At the ML-r²SCAN+rVV10 level, Fm-3m xenon(110) deposited on F-43m beryllium sulfide (110) (remark: this method failed a lab check) shows a W_sep of 0.12 J m-2. According to ML-DD-RSH-CAM, Sn on In's site in CdIn4P4Se (R3m) (remark: further charges may be stable) has a (0/+) defect level above the top of the valence band of 1.36 eV. At the ML-r2SCAN level, amorphous Ge–Hf–O (29.7 at.% Ge, 3.7 at.% Hf and 66.7 at.% O) (remark: a learned potential made the glass) shows a static relative permittivity of 6.72. At the ML-r²SCAN with HSE06 band edges level, CoSi2 on ZnO(0001) (remark: this method failed a lab check) shows an electron Schottky barrier of -0.80 eV. At the ML-r²SCAN+rVV10 level, Ge₃BiC₄S₁₂ (Pnma) shows an effective mass of electrons of 1.70 m_0. According to ML-r2SCAN, a neutral missing O atom in Mn₃Fe₄V₆O₂₄ (P-1) (at the O-rich extreme) has an E_f of 3.53 eV. According to ML-HSE06+SOC, the interface of In₀.₅₆₂₅Ga₀.₄₃₇₅As with GaAs₀.₈₇₅Sb₀.₁₂₅, pseudomorphic on In₀.₂₅Ga₀.₇₅As(110) (remark: this method failed a lab check) has a VBM of the first layer relative to the second layer of -0.02 eV. At the ML-r2SCAN level, Ag₅Zn₃ (P4/mmm) shows a plasma frequency of 8.55 eV.